Formula & Symmetry & Case & Method & Defect formation energy E$_{form}$ of a closely spaced antisite pair [eV] \\
\hline
Li2CdPb & Fm-3m & Cd and Pb on each other's sites, charge: 0 & ML-r2SCAN & 0.14 \\
BaAuSi$_3$ & I4mm & single Au ↔ Ba site swap, charge: 0 & ML-r2SCAN & 3.61 \\
BiCrTaO6 & P-1 & Ta–Bi exchange defect, charge: 0 & ML-r2SCAN & 1.46 \\
Hf$_3$Si$_2$N$_6$ & R$\bar{3}$m & single Hf ↔ Si site swap, charge: 0 & ML-r2SCAN & 1.72 \\
Ba$_2$BiInO$_5$ & R3 & single Bi ↔ In site swap, charge: 0 & ML-r²SCAN+rVV10 & 0.74 \\
Lu2In3P5 & R3m & P and Lu on each other's sites, charge: 0 & ML-r²SCAN+rVV10 & 3.84 \\
GdRh3Si2 & Imma & Rh and Si on each other's sites, charge: 0 & ML-r2SCAN & 3.24 \\
Ba7Ir12Be12 & R-3m & Be and Ir on each other's sites, charge: 0 & ML-r2SCAN & 0.95 \\
FePt$_3$Pd$_2$ & Pbcn & single Pt ↔ Pd site swap, charge: 0 & ML-r2SCAN & 0.13 \\
zinc gallium oxide & Pnma & single Zn ↔ Ga site swap, charge: 0 & ML-r2SCAN & 0.90 \\
Sc2TiO5 & Pnma & Sc and Ti on each other's sites, charge: 0 & ML-r2SCAN & 1.57 \\
Pd6AlBi & P4/mcc & Pd–Al exchange defect, charge: 0 & ML-r2SCAN & 1.36 \\
Pt$_3$In$_4$ & R$\bar{3}$m & single Pt ↔ In site swap, charge: 0 & ML-r2SCAN & 2.03 \\
orthorhombic barium indium oxide & - & single Ba ↔ In site swap, charge: 0 & ML-r2SCAN & 2.08 \\
Gd2Cr3O12 & Pba2 & Gd and Cr on each other's sites, charge: 0 & ML-r2SCAN & 4.99 \\
AgInTeSe & I2$_1$2$_1$2$_1$ & single Te ↔ Ag site swap, charge: 0 & ML-r2SCAN & 2.07 \\